A fitted model's guesses for materials that may not exist (not simulated directly).

Calculations on a Ti-for-Hf substitution in hafnium dioxide (P2$_1$/c, No. 14) with ML-DFT-HSE06 (remark: further charges may be stable) yield a transition level above valence band (0/-1) of 3.73 eV. Calculations on Li on Be's site in BeSe (F-43m) with ML-r2SCAN with HSE06 band edges (remark: further charges may be stable) yield a transition level above valence band (0/-1) of 0.49 eV. With ML-r2SCAN+rVV10 with HSE06 band edges, we obtain for interstitial C in Cs$_5$Nb$_2$S$_4$Cl$_9$ (Immm, No. 71) (remark: further charges may be stable) a transition level above valence band (0/-1) of 1.82 eV. Calculations on interstitial H in BaWTeO$_5$F$_2$ (P2$_1$/c, No. 14) with ML-r2SCAN with HSE06 band edges (remark: further charges may be stable) yield a transition level above valence band (0/-1) of 4.09 eV. With ML-DFT-HSE06, we obtain for a vacancy on the Sn sublattice in lead tin selenide PbSnSe$_2$ (P2$_1$/c, No. 14) (remark: further charges may be stable) a transition level above valence band (0/-1) of 0.04 eV. Calculations on a F-for-O substitution in copper(I) aluminate (R$\bar{3}$m, No. 166) with ML-DFT-HSE06 (remark: further charges may be stable) yield a transition level above valence band (0/-1) of 3.33 eV. Calculations on Hg on Ti's site in Hg2Ti7O16 (R-3) with ML-r2SCAN with HSE06 band edges (remark: further charges may be stable) yield a transition level above valence band (0/-1) of 1.02 eV. Calculations on a Ta-on-Dy antisite defect in dysprosium orthotantalate (C2/c, No. 15) with ML-r2SCAN with HSE06 band edges (remark: further charges may be stable; 4f levels left out) yield a transition level above valence band (0/-1) of 5.16 eV.